Estimates for ideal, clean interfaces

orthorhombic W₂C(010)/cubic NbC(100); estimated r2SCAN+rVV10; work of separation 3.4 J/m2
hexagonal NbGe₂(101̄0)/orthorhombic Ca₂SiO₄(110); estimated r2SCAN+rVV10 (remark: this method failed a lab check: work of separation); work of separation 0.98 J/m2
interface between Ce(001) and Pb-terminated PbTiO₃(100) (tetragonal perovskite structure); estimated r2SCAN+rVV10 (remark: this method failed a lab check: a work of adhesion's change between two substrates); work of separation 1.51 J/m2
P6/mmm ThIr5(10-10) on I-42d MgSiAs2(110); estimated r2SCAN+rVV10 (remark: this method failed a lab check: work of separation); work of separation 3.22 J/m2